# Output of a DFT surrogate for real and hypothetical materials (not simulated directly)

With ML-r2SCAN, we obtain for MnSO$_4$ in Pnma a high-frequency dielectric constant of 2.88.
With ML-r2SCAN, we obtain for Ra$_4$PtO$_6$ in R-3c a high-frequency dielectric constant of 4.73.